Every entry in this file is a machine-learned estimate of what the listed functional would return, not a calculated or measured result. Some random noise has been added.

The ML-predicted r2SCAN+rVV10 number for the work of separation of an overlayer of ruthenium aluminide (110) on Re-terminated rhenium diboride (0001) (rhenium diboride structure) with 10.8 atoms of Al per square nanometre at the buried interface (remark: this method has passed no lab check, and failed one on pairs that react) is 4.1 J/m^2.
The work of adhesion (energy per area to part the interface into relaxed surfaces, leaving the impurity where the energy is lower) obtained with ML-predicted r2SCAN+rVV10 for thallium(0001) deposited over 1.4e15 atoms/cm² of B on molybdenum disilicide (101) (molybdenum disilicide structure) (remark: this method has passed no lab check, and failed one on pairs that react) is 0.8 J/m^2.
The association energy for neutral pair from neutral constituents (> 0 is attractive) for interstitial aluminum paired with a substitutional antimony impurity at the phosphorus site in indium(III) phosphide (InP), according to ML-predicted HSE06 hybrid DFT, is 0.4 eV.
For interstitial Cr added to the vacancy-centred SnV cluster in diamond cubic Si (Fd-3m), the trap binding energy (last interstitial only, all species neutral, positive if trapped) expected from ML-predicted HSE06 hybrid DFT is 2.3 eV.
If ML-predicted r2SCAN+rVV10 is used for tin(100) bonded to niobium monoxide (110) (niobium monoxide structure) with Cl at an areal density of 12.0 nm^-2 in between (remark: this method has passed no lab check, and failed one on pairs that react), the resulting relaxed interfacial work of separation is 0.69 J/m^2.
The work of separation after relaxation for CuPd(110)/lanthanum oxyorthosilicate (1̄01) (X1 oxyorthosilicate structure) with Cl at an areal density of 6.9 nm^-2 between film and substrate (remark: not checked against measurements), according to ML-predicted r2SCAN meta-GGA, is 0.2 J/m^2.
Modelling a Mg_Ti-Zr_i pair in tetragonal SrTiO3 (I4/mcm, No. 140) with ML-predicted HSE06 hybrid DFT, one finds that the complex binding energy for neutral pair from neutral constituents (> 0 is attractive) is 4.8 eV.
Applied to an interstitial Co atom at the plane of contact between Ti₂Cu₃ (relaxed from COD 1525232) and silicon(110) (remark: an idealized interface), ML-predicted r2SCAN meta-GGA gives the segregation energy per atom (most stable interface position minus a position inside the semiconductor) as -2.3 eV.
Here the relaxed film-substrate work of separation for the antimony(0001)/Hf-terminated hafnium diboride (0001) (aluminium diboride structure) interface with 1.43 ML of Si (remark: this method has passed no lab check, and failed one on pairs that react) is given by ML-predicted r2SCAN+rVV10 as about 0.94 J/m^2.
For reference, the ML-predicted HSE06 hybrid DFT binding energy of the added interstitial for a vacancy whose nearest neighbours include one C in diamond-cubic Ge (Fd-3m) after capturing the Ti_i defect (remark: all defects neutral) is 4.6 eV.
The binding energy of the complex for neutral pair from neutral constituents (positive means attraction) that ML-predicted HSE06 hybrid DFT assigns to the fluorine-niobium pair (F_Si–Nb_i) in elemental silicon is about 2.9 eV.
Within ML-predicted r2SCAN meta-GGA, the segregation energy (final minus initial energy as the dopant leaves the semiconductor interior for the best interface site) for an interstitial S atom at the palladium monogermanide/germanium(111) interface (remark: an idealized interface) comes to -3.3 eV.
With exchange and correlation described by ML-predicted HSE06 hybrid DFT, the interstitial trapping energy for the defect in Si made by adding the N interstitial to the dopant-decorated vacancy N2V (remark: all defects neutral) is about 3.3 eV.
The Eb for neutral pair from neutral constituents (energy released on pairing) that ML-predicted HSE06 hybrid DFT assigns to a defect pair of titanium-site tantalum and a titanium vacancy in rutile TiO2 (P42/mnm, No. 136) is 3.1 eV.
Property: E_bind (neutral pair from neutral constituents, energy cost of separating the pair); system: Ru on Si's site next to interstitial Mn in zinc-blende SiGe (F-43m, an ordered alloy); ML-predicted HSE06 hybrid DFT value: 1.7 eV.
System: titanium aluminide (101) in contact with zirconia(210) (polar orthorhombic hafnia structure) across an interface containing 1.1e15 Si atoms per square centimetre (remark: this method failed a lab check: a work of adhesion's change between two substrates); functional: ML-predicted r2SCAN+rVV10; relaxed interfacial work of separation: 1.25 J/m^2.
With ML-predicted r2SCAN+rVV10, the work of separation after relaxation for the tungsten(110)-on-C-terminated ditungsten carbide (110) (ζ-Fe2N structure) interface carrying Mg at an areal density of 3.8 nm^-2 (remark: this method has passed no lab check, and failed one on pairs that react) is 3.1 J/m^2.
ML-predicted r2SCAN+rVV10 predicts the relaxed separation work for osmium(0001) deposited over 0.43 ML of N on tantalum hemicarbide (011̄2) (anti-CdI2 structure) (remark: this method has passed no lab check, and failed one on pairs that react) to be 3.1 J/m^2.
